These calculated values have been blurred a little, so none is exact.

The short answer is that the approximate DFT-r2SCAN lowest energy found at a separation of 5.68 Å relative to the nearest-neighbor pair (charge state 0) for an aluminum substitutional neighboring a nitrogen substitutional in germanium is about 1.1 eV.
The approximate DFT-r2SCAN prediction for the impurity-vacancy binding energy (positive for attraction) of the zirconium–vacancy pair moving on the gold sublattice in gold is 0.13 eV.
For the Eb (positive if bound) for (Mg_Hf–Cu_i) (q = +1) from Mg_Hf (q = -1) + Cu_i (q = +2) for magnesium on the hafnium site neighboring a copper interstitial in monoclinic hafnium dioxide (P21/c), the approximate DFT-r2SCAN value is 2.3 eV.
For oxygen on the sulfur site neighboring tungsten on the molybdenum site in molybdenite (molybdenum(IV) sulfide) (P63/mmc), the approximate DFT-HSE06 Eb (positive if bound) for (O_S–W_Mo) (q = 0) from O_S (q = 0) + W_Mo (q = 0) is 0.58 eV.
Estimated substitutional impurity energy on the gallium site in the bulk region of Al0.25Ga0.75N, referenced to the principal interface site for iron substituted for aluminum or gallium at the interface between Al0.25Ga0.75N and the GaN(0001) substrate (2.85×10¹⁴ atoms/cm²) (approximate DFT-HSE06): 0.0 eV.
For the conduction band step from MgSe to Hg0.375Zn0.625Se of the MgSe/Zn0.625Hg0.375Se heterojunction on a (001) InP substrate, approximate HSE06 with spin–orbit coupling yields about -1.09 eV.
For a vacancy of O next to interstitial H in rutile GeO2 (P42/mnm) (remark: the atom fills the vacancy), approximate DFT-HSE06 gives the Eb (positive if bound) for neutral defects as about 1.44 eV.
This section concerns Al on Zr's site next to C on O's site in monoclinic ZrO2 (P21/c), whose lowest energy found at a separation of 3.88 Å relative to the nearest-neighbor pair (charge state -3) in approximate DFT-r2SCAN is about -0.15 eV.
When chlorine on the oxygen site neighboring a hydrogen interstitial in m-zirconium oxide (remark: at or just beyond a band edge in HSE06) is treated with approximate PBE0, the double acceptor level (-/2-) below Ec is about 0.33 eV.
The approximate DFT-HSE06 prediction for the Eb (positive if bound) for neutral defects of calcium on the gallium site neighboring hafnium on the gallium site in β-gallia (C2/m) is about 3.71 eV.
Estimated E_f^vac for the titanium–vacancy pair moving on the ruthenium sublattice in ruthenium metal (approximate DFT-r2SCAN): 2.64 eV.
According to approximate DFT-r2SCAN, the interface segregation energy with respect to a bulk-like site in Al0.25Ga0.75N for Bi in place of N at the interface of Al0.25Ga0.75N on GaN(0001) (2.85×10¹⁴ per cm²) equals about -0.4 eV.
In this work, the Eb (positive if bound) for neutral defects for nitrogen on the oxygen site neighboring tin on the gallium site in beta-gallia at the approximate DFT-HSE06 level is 2.67 eV.
Based on approximate HSE06 with spin–orbit coupling, the ΔE_seg (bulk reference) for B_Si in the film at the a-Ti0.50Si0.50/Si interface (sample 1, site 5, neighbors: 5 Ti, 3 Si) is estimated at -0.6 eV.
For reference, the approximate DFT-HSE06 interface segregation energy with respect to a bulk-like site in GaAs for interstitial lithium at the interface of GaAs grown on (001)-oriented germanium (1.55×10¹⁴ atoms/cm²) is -0.25 eV.
Using approximate DFT-r2SCAN, we find that the migration barrier for 3D diffusion for Al_i migration in magnesia (q=+3) is about 0.9 eV.
For a (10-12) grain boundary in Ru with C in hole 3, the approximate DFT-r2SCAN E_seg per defect is about -0.48 eV.
[approximate r2SCAN+rVV10 with HSE06 band edges] The conduction band step from In2Se3-up to In2Se3-down for In2Se3-down on In2Se3-up (remark: unreliable, as it has next to no gap) is 1.31 eV.
